# Predictions of a model fitted to DFT (not calculations)

When a Li-for-Se substitution in orthorhombic BiSSe (space group Cmc2_1) (at the chemical potential limit most favorable to the defect) is calculated with ML-r2SCAN+rVV10 with HSE06 band edges (remark: further charges may be stable), the formation energy with the Fermi level at midgap is 0.97 eV. We ran ML-r2SCAN with HSE06 band edges on S at an interstitial site in orthorhombic lutetium zirconium oxide Lu2ZrO5 (space group Cmcm) (at the chemical potential limit most favorable to the defect) (remark: further charges may be stable) and found that its formation energy with the Fermi level at midgap is 2.26 eV. We ran ML-DFT-HSE06 on an O-for-P substitution in monoclinic GaPSiSr2 (space group P2_1/m) (remark: further charges may be stable) and found that its (+/0) donor level above the valence band is 0.42 eV. We ran ML-r2SCAN+rVV10 on orthorhombic strontium calcium zinc phosphide SrCaZnP2 (space group Cmc2_1) (remark: without LO-TO splitting) and found that its top zone-centre optical mode is 317 cm^-1. We ran ML-DFT-r2SCAN on glassy 47.1In2O3–35.3ZnO–17.6HfO2 (mol%) (remark: a learned potential made the glass) and found that its dielectric constant κ (static) is 16.4. When triclinic Na2Mg(STe4)2·16H2O (space group P-1) is calculated with ML-r2SCAN+rVV10, the bulk elastic modulus is 19.9 GPa. We ran ML-HSE06 + SOC on In0.1875Ga0.8125As0.0625Sb0.9375/In0.0625Ga0.9375As0.1875Sb0.8125 on AlAs0.3125Sb0.6875(001) (remark: this method failed a lab check) and found that its conduction band step from In0.1875Ga0.8125As0.0625Sb0.9375 to In0.0625Ga0.9375As0.1875Sb0.8125 is -0.09 eV. When CdFe on top of amorphous Al2O3 is calculated with ML-DFT-r2SCAN (remark: a learned potential made the glass), the rigid work of separation is 0.47 J m-2.